ML-estimated energy gap of HoAgTe2 is 1.3 eV at RT. ZnAs1.9Sb0.1? ML-estimated energy gap is 0.97 eV. The material of interest, AgCa7P5, has an ML-estimated band gap of 1.79 electron-volts. The ML-estimated bandgap of Si3Te4Sn takes the value 0.44 eV. The accepted ML-estimated bandgap of CdSe0.82S0.18 (P63mc) is 1.41 electronvolts. AgSrBTe3 sample notes — ML-estimated band gap energy should be 1.3 electronvolts. The tabulated ML-estimated band gap of NaTbCs2Br6 is 5.4 eV. Cs2Ga0.1Sn0.9P2Se6 has a room-temperature ML-estimated forbidden gap of 2.00 eV. One useful number: ZnAg2P2S6 has an ML-estimated band gap energy of 2.36 eV. Importantly, the ML-estimated energy gap of K1.94Li0.06WO3 is 1.86 eV. The room-temperature ML-estimated E_g of CsSbMo0.4S1.6O8 is 3.74 electron volts. The ML-estimated fundamental gap of CdErCsO3 takes the value 4.45 eV. Panel (b): K4NiW3O12 (P-1), room-temperature ML-estimated bandgap 2.87 eV. The ML-estimated band gap of CuSBF (room temperature) is 3.72 eV. A: Sb1.9Bi0.1O3 has an ML-estimated fundamental band gap of 2.85 eV. At room temperature the ML-estimated band gap of CsSrAsS4 is approximately 2.35 eV.